{"compound": "YAlFeNi9Ge3", "space_group": "P-3c1, no. 165", "method": "ML-DFT (r2SCAN)", "Im ε_inter at ħω = 3 eV": 10.5}
{"compound": "YTiCu4In2", "space_group": "I41/amd", "method": "ML-DFT (r2SCAN)", "Im ε_inter at ħω = 3 eV": 13.4}
{"compound": "LaNb15Zn3Ga3Ru19", "space_group": "P63mc, no. 186", "method": "ML-DFT (r2SCAN)", "Im ε_inter at ħω = 3 eV": 28.8}
{"compound": "Zr4AlFe9Sn2Sb2", "space_group": "R3m, no. 160", "method": "ML-DFT (r2SCAN)", "Im ε_inter at ħω = 3 eV": 16.5}
{"compound": "La8Sn2Si", "space_group": "Cm, no. 8", "method": "ML-DFT (r2SCAN)", "Im ε_inter at ħω = 3 eV": 12.1}
{"compound": "ThRh2B2C", "space_group": "I4/mmm, no. 139", "method": "ML-DFT (r2SCAN)", "Im ε_inter at ħω = 3 eV": 15.9}
{"compound": "Ba2MgCu3As4", "space_group": "P-4m2, no. 115", "method": "ML-DFT (r2SCAN)", "Im ε_inter at ħω = 3 eV": 12.6}
{"compound": "Zn2AgCu4Si3", "space_group": "P-4m2, no. 115", "method": "ML-DFT (r2SCAN)", "Im ε_inter at ħω = 3 eV": 14.6}
{"compound": "Ag3BiSe4", "space_group": "I-42m, no. 121", "method": "ML-r2SCAN+rVV10", "Im ε_inter at ħω = 3 eV": 6.08}
{"compound": "SrTi3Cr3Si11", "space_group": "R32, no. 155", "method": "ML-DFT (r2SCAN)", "Im ε_inter at ħω = 3 eV": 18.8}
{"compound": "Ba2PdV3Ge4", "space_group": "P21/c, no. 14", "method": "ML-DFT (r2SCAN)", "Im ε_inter at ħω = 3 eV": 13.0}
{"compound": "In6Sb2As", "space_group": "P-62m, no. 189", "method": "ML-DFT (r2SCAN)", "Im ε_inter at ħω = 3 eV": 14.5}
{"compound": "Ra3Pd2S", "space_group": "Cmmm, no. 65", "method": "ML-DFT (r2SCAN)", "Im ε_inter at ħω = 3 eV": 8.0}
{"compound": "Th2V5Fe2H2C6", "space_group": "P4/mmm", "method": "ML-DFT (r2SCAN)", "Im ε_inter at ħω = 3 eV": 13.7}
{"compound": "Y4AsP2S", "space_group": "P2/m, no. 10", "method": "ML-DFT (r2SCAN)", "Im ε_inter at ħω = 3 eV": 7.58}
{"compound": "AlFeCu2PdAu6", "space_group": "P4/mmm, no. 123", "method": "ML-DFT (r2SCAN)", "Im ε_inter at ħω = 3 eV": 9.0}
{"compound": "BaSr3In6Pd8", "space_group": "Cmce, no. 64", "method": "ML-DFT (r2SCAN)", "Im ε_inter at ħω = 3 eV": 7.18}
{"compound": "Ce2ZrN3", "space_group": "P-3m1, no. 164", "method": "ML-DFT (r2SCAN)", "Im ε_inter at ħω = 3 eV": 4.60}
{"compound": "Ca3Cu7Ag2", "space_group": "R-3m, no. 166", "method": "ML-DFT (r2SCAN)", "Im ε_inter at ħω = 3 eV": 6.17}
{"compound": "Zr4NiPd10Pt", "space_group": "I41/amd, no. 141", "method": "ML-DFT (r2SCAN)", "Im ε_inter at ħω = 3 eV": 23.3}
{"compound": "La2Al4Fe3CuSiRh2", "space_group": "P2/m", "method": "ML-DFT (r2SCAN)", "Im ε_inter at ħω = 3 eV": 12.3}
{"compound": "SnMg2Au", "space_group": "Cmcm", "method": "ML-DFT (r2SCAN)", "Im ε_inter at ħω = 3 eV": 12.6}
{"compound": "ScMn3CoRh3", "space_group": "P4/mmm, no. 123", "method": "ML-DFT (r2SCAN)", "Im ε_inter at ħω = 3 eV": 16.7}
{"compound": "MgZr6Al", "space_group": "P4/mmm, no. 123", "method": "ML-DFT (r2SCAN)", "Im ε_inter at ħω = 3 eV": 15.1}